ML-r2SCAN with HSE06 band edges gives an InP₃ contact on 6H-SiC (0001̄) (remark: this method failed a lab check) a Schottky barrier height for electrons of 0.95 eV.

ML-r2SCAN with HSE06 band edges predicts that an IrSn₂ contact on Si (111), with Sc segregation (remark: this method failed a lab check) has a Schottky barrier height for electrons of 0.49 eV.

ML-r2SCAN with HSE06 band edges gives a Hf₅Ga₃ contact on CdZnTe₂ (110) (remark: this method failed a lab check) a Schottky barrier height for electrons of 0.33 eV.

ML-r2SCAN with HSE06 band edges predicts that HfMo2 on Ge(110) (remark: this method failed a lab check) has a Schottky barrier height for electrons of 0.49 eV.

ML-r2SCAN with HSE06 band edges gives a Ti₄P₃ contact on ZnO (0001) (remark: this method failed a lab check) a Schottky barrier height for electrons of -0.80 eV.

ML-r2SCAN with HSE06 band edges predicts that a NiAl contact on β-Ga₂O₃ (010) (remark: this method failed a lab check) has a Schottky barrier height for electrons of 0.28 eV.

ML-r2SCAN with HSE06 band edges gives V2AlC on Si(001), with segregated Mg (remark: this method failed a lab check) a Schottky barrier height for electrons of 0.38 eV.

ML-r2SCAN with HSE06 band edges predicts that a Nb₄N₅ contact on CdS (0001̄) (remark: this method failed a lab check) has a Schottky barrier height for electrons of 0.38 eV.

ML-r2SCAN with HSE06 band edges gives an YPt₂ contact on ZnO (0001) (remark: this method failed a lab check) a Schottky barrier height for electrons of -0.43 eV.

ML-r2SCAN with HSE06 band edges predicts that a ZrNi₃ contact on ZnS (001) (remark: this method failed a lab check) has a Schottky barrier height for electrons of 1.01 eV.

ML-r2SCAN with HSE06 band edges gives a HfSn contact on c-BN (001) (remark: this method failed a lab check) a Schottky barrier height for electrons of 3.09 eV.

ML-r2SCAN with HSE06 band edges gives a TiRh₃ contact on Ga₂AsSb (001) (remark: this method failed a lab check) a Schottky barrier height for electrons of 0.19 eV.

ML-r2SCAN with HSE06 band edges gives Zr2Rh on O-terminated diamond(001) (remark: this method failed a lab check) a Schottky barrier height for electrons of 3.27 eV.

ML-r2SCAN with HSE06 band edges predicts that a EuSi₂ contact on InP (100) (remark: this method failed a lab check) has a Schottky barrier height for electrons of 0.17 eV.

ML-r2SCAN with HSE06 band edges predicts that a ZrCo₂ contact on c-BN (001) (remark: this method failed a lab check) has a Schottky barrier height for electrons of 3.59 eV.

ML-r2SCAN with HSE06 band edges predicts that an ErSb contact on 4H-SiC (0001) (remark: this method failed a lab check; 4f levels left out) has a Schottky barrier height for electrons of 1.46 eV.

ML-r2SCAN with HSE06 band edges predicts that an AuGa₂ contact on Si (100) (remark: this method failed a lab check) has a Schottky barrier height for electrons of 0.69 eV.

ML-r2SCAN with HSE06 band edges gives a ScGa contact on InP (100) (remark: this method failed a lab check) a Schottky barrier height for electrons of 0.16 eV.

ML-r2SCAN with HSE06 band edges gives a CuS contact on O-terminated diamond (100) (remark: this method failed a lab check) a Schottky barrier height for electrons of 2.62 eV.

ML-r2SCAN with HSE06 band edges gives a Cr₃Si contact on H-terminated diamond (111) (remark: this method failed a lab check) a Schottky barrier height for electrons of 4.81 eV.

ML-r2SCAN with HSE06 band edges predicts that a TiIr contact on Si (111) (remark: this method failed a lab check) has a Schottky barrier height for electrons of 0.40 eV.

ML-r2SCAN with HSE06 band edges predicts that an ErGa₃ contact on Si (100) (remark: this method failed a lab check; 4f levels left out) has a Schottky barrier height for electrons of 0.20 eV.

ML-r2SCAN with HSE06 band edges predicts that an YZn₃ contact on ZnS (110) (remark: this method failed a lab check) has a Schottky barrier height for electrons of 1.03 eV.

ML-r2SCAN with HSE06 band edges predicts that a V₃Pt contact on InP (110) (remark: this method failed a lab check) has a Schottky barrier height for electrons of 0.35 eV.